Machine-learning estimates, not calculations

Compound, Space group, System, Functional, Remark, Result
molybdenite (MoS2), P63/mmc, N-on-S substitution and the Mo vacancy side by side, ML-HSE06, -, complex binding energy with E_F at the valence band's top 0.45 eV
ZnSe, -, "+1 state of the interstitial Ge atom, zinc-blende", ML-r2SCAN, -, rate-limiting migration barrier 0.61 eV
3C-SiC, -, "vacancy-mediated Cd_C (V_C partner), q = 0", ML-predicted r2SCAN, -, migration barrier 5.76 eV
β-Si3N4, -, I on N's site next to interstitial O, estimated HSE06, -, binding energy of the pair in charge state +2 0.7 eV
sinoite (Si2N2O), -, substitutional Sb on the Si sublattice beside B in place of one Si atom, estimated HSE06, -, binding energy of the -2 complex -0.08 eV
silicon, -, Zn substituting for Si next to substitutional Au on the Si site, ML-estimated HSE06, shallow levels aren't counted, "-1/-2 level, VBM-referenced 1.11 eV"
monoclinic HfO2, P21/c, nearest-neighbour configuration of an interstitial H atom and the Ti_Hf substitutional defect, ML-predicted HSE06, -, Fermi-level-dependent binding energy at the conduction band's bottom -0.36 eV
rutile SnO2, -, one P atom in place of a host O atom next to Nb at a site normally held by Sn, estimated HSE06, shallow levels aren't counted, ε(+4/+2) above the valence band maximum 1.21 eV